- ML platinum ditelluride in contact with osmium (0001): ML-r2SCAN+rVV10 with HSE06 band edges (remark: this method failed a lab check) ΦBn 1.0 eV
- Mo4Ca7O19 in C2/m, monoclinic: ML-r2SCANh (remark: without LO-TO splitting) highest phonon wavenumber at q = 0 (without LO–TO splitting) 905 1/cm
- junction between In0.5625Al0.1875Ga0.25As and In0.4375Ga0.5625As0.25Sb0.75, strained to InAs (001): ML-HSE06+SOC (remark: this method failed a lab check) CBO (In0.4375Ga0.5625As0.25Sb0.75 relative to In0.5625Al0.1875Ga0.25As) 0.3 eV
- Al2GaPt2Sr in Cmcm, orthorhombic: ML-r²SCAN estimated band gap 0.0 eV
- Hf2Na3KO6(10-10) in P6_3/mcm, hexagonal: ML-r²SCAN specific surface energy 0.9 J m-2
- Ta2TiC3 in Cmcm, orthorhombic: ML-r²SCAN bulk modulus K 313 GPa
- ZnW2 in Fd-3m: ML-GGA-PBEsol estimated band gap 0.0 eV
- CrTa deposited on a-ZrO2, interfacial oxygen 4.5 nm⁻²: ML-r²SCAN (remark: a learned potential made the glass) unrelaxed Wad 3.4 J m-2
- amorphous B0.42Si0.41P0.17O1.875: ML-r2SCAN with HSE06's shift (remark: a learned potential made the glass; this method failed a lab check) estimated band gap energy by the Tauc method 7.9 eV
- Hf2Ti2Mo2N7 in P1: ML-HSE estimated band gap 0.1 eV
- ScSbTe3(001) in Pnma, orthorhombic, from the bulk band edges: ML-HSE VBM depth below vacuum 5.2 eV
- NaTaO3/LaSc0.75Lu0.25O3 on BiScO3(001): an ML model of a dielectric-dependent hybrid+SOC (remark: this method failed a lab check) VBO (NaTaO3 relative to LaSc0.75Lu0.25O3) -0.2 eV